# Estimates from a network trained on simulations for materials that may not exist (not first-principles results)

When amorphous Al68P32 oxide is calculated with ML-r²SCAN+rVV10 (remark: a learned potential made the glass), the mass density is 2.80 g/cm3.
We ran ML-r²SCAN with HSE06's shift on amorphous Al50Ti29Zr21 oxide (remark: a learned potential made the glass; this method failed a lab check) and found that its predicted E_Tauc is 4.36 eV.
We ran ML-DFT-r2SCAN on glassy CoYSi (atomic ratio Co:Y:Si = 86:7:7) (remark: a learned potential made the glass; the modulus is about 15% above a fully relaxed glass's) and found that its Young's modulus E is 137 GPa.
We ran ML-DFT-r2SCAN on orthorhombic YAg₆Sn₆ in Immm and found that its r2SCAN plasma frequency is 4.49 eV.
When orthorhombic NaNO₂ in Fdd2 is calculated with ML-DFT-r2SCAN, the shear elastic modulus is 12.1 GPa.
When rhombohedral SrCr₂ZrO₆ in R3 (calculated at 300 K) is calculated with ML-r²SCAN+U, the lattice thermal conductivity without isotope scattering is 8.5 W/(m K).
We ran ML-HSE06 with spin–orbit coupling on In0.1875Al0.8125P/Al0.9375Ga0.0625P on InP(001) (remark: this method failed a lab check) and found that its band offset CBM(Al₀.₉₃₇₅Ga₀.₀₆₂₅P) − CBM(In₀.₁₈₇₅Al₀.₈₁₂₅P) is -0.12 eV.
When a VTe₂ contact to monolayer WSSe (Se side down) is calculated with ML-r²SCAN+rVV10, the unrelaxed W_sep is 0.29 J m⁻².
When Ba3Al2MoO8 in P-3m1 is calculated with ML-r²SCAN+U, the hole effective mass mp* is 5.1 m₀.
We ran ML-r²SCAN+rVV10 on a Nb(100)/VH₂(111) junction (remark: this method failed a lab check) and found that its work of interfacial separation is 3.16 J m⁻².
We ran ML-DFT-r2SCAN on RbErO2 in R-3m (at 300 K) and found that its lattice thermal conductivity without isotope scattering is 8.8 W/(m K).
We ran ML-DFT-r2SCAN on PtSn on CdTe(001) and found that its interface energy is 0.79 J m⁻².
We ran ML-r²SCAN+rVV10 with HSE06 band edges on As vacancy in Na2Mg2AsP in P4mm (in the growth that favours it most) (remark: further charges may be stable) and found that its formation energy with the Fermi level at midgap is 1.08 eV.
When Mo(110) on top of β-YF3-structured YF₃(111) is calculated with ML-r²SCAN+rVV10 with HSE06 band edges, the electron Schottky barrier is 3.65 eV.
We ran ML-DFT-r2SCAN on GaGeSiTe glass (atomic ratio Ga:Ge:Si:Te = 22:25:18:35) (remark: a learned potential made the glass) and found that its total dielectric constant (electronic + ionic) is 18.6.
We ran ML-DFT-r2SCAN on GeSc2S4 in Cmc21 and found that its bulk modulus B is 49.7 GPa.
We ran ML-r²SCAN+rVV10 on Tl2CaTa2O7 in C2/m and found that its hole effective mass mp* is 1.25 m₀.
We ran ML-HSE06 with spin–orbit coupling on the interface of In₀.₅₆₂₅Ga₀.₄₃₇₅As₀.₁₂₅Sb₀.₈₇₅ with AlAs, (001) orientation, at the in-plane lattice constant of GaAs (remark: this method failed a lab check) and found that its band offset VBM(In₀.₅₆₂₅Ga₀.₄₃₇₅As₀.₁₂₅Sb₀.₈₇₅) − VBM(AlAs) is 1.82 eV.
When Ti₂₅.₂Lu₉.₈O₆₅ glass is calculated with ML-r²SCAN with HSE06's shift (remark: a learned potential made the glass; this method failed a lab check), the predicted E_Tauc is 4.17 eV.
We ran ML-r²SCAN with hybrid band edges on Lu₀.₅Si₀.₅N₁.₁₇/4H-SiC (remark: a learned potential made the glass; this method failed a lab check) and found that its conduction band discontinuity (Lu₀.₅Si₀.₅N₁.₁₇ relative to 4H-SiC) is 0.50 eV.
When SiCN:H glass (35 at.% Si, 14 at.% C, 18 at.% N and 33 at.% H, ρ = 2.279 g/cm³) is calculated with ML-DFT-r2SCAN (remark: a learned potential made the glass), the total dielectric constant (electronic + ionic) is 7.14.
We ran ML-r²SCAN with HSE06 band edges on V_O in hexagonal ScCuO₂ in P6₃/mmc (remark: further charges may be stable) and found that its (+1/0) charge transition level above the VBM is 1.12 eV.
We ran ML-r²SCAN+rVV10 on GaSbSe glass (atomic ratio Ga:Sb:Se = 6:36:58) (remark: a learned potential made the glass) and found that its Young's modulus E is 20.9 GPa.
We ran ML-HSE06 with spin–orbit coupling on the interface of In₀.₀₆₂₅Ga₀.₉₃₇₅Sb with InSb, (001) orientation, at the in-plane lattice constant of In₀.₈₁₂₅Ga₀.₁₈₇₅Sb (remark: this method failed a lab check) and found that its band offset CBM(InSb) − CBM(In₀.₀₆₂₅Ga₀.₉₃₇₅Sb) is 0.11 eV.
When amorphous Nb66Si26Ti8 oxide is calculated with ML-r²SCAN+rVV10 (remark: a learned potential made the glass), the formation energy relative to the pure elements is -2.89 eV atom⁻¹.
When the interface of In₀.₄₃₇₅Ga₀.₅₆₂₅As with In₀.₁₂₅Al₀.₇₅Ga₀.₁₂₅As, (110) orientation, at the in-plane lattice constant of InP is calculated with ML-HSE06 with spin–orbit coupling (remark: this method failed a lab check), the band offset VBM(In₀.₄₃₇₅Ga₀.₅₆₂₅As) − VBM(In₀.₁₂₅Al₀.₇₅Ga₀.₁₂₅As) is 0.30 eV.
When Si₂₄.₅₄Ti₇.₆₃Ta₁O₆₆.₈₃ glass is calculated with ML-DFT-HSE06 (remark: a learned potential made the glass), the predicted Eg including tail states is 4.97 eV.
When monoclinic Ca₂TaXeF₁₁ in C2/c is calculated with ML-DFT-HSE06, the predicted electronic band gap is 4.86 eV.
We ran ML-r²SCAN with HSE06 band edges on Eu on CdTe(110) (remark: this method failed a lab check) and found that its electron Schottky barrier is -0.17 eV.
We ran ML-r²SCAN+rVV10 on amorphous Si83Pd17 oxynitride with 72% N (remark: a learned potential made the glass) and found that its formation energy relative to the pure elements is -1.37 eV atom⁻¹.
When SrMg(110) on a RbI(100) substrate is calculated with ML-r²SCAN+rVV10 with HSE06 band edges (remark: this method failed a lab check), the electron Schottky barrier is 0.59 eV.
When orthorhombic Sr₅Sc₃HO₇(010) in Amm2 is calculated with ML-DFT-r2SCAN, the WF is 2.65 eV.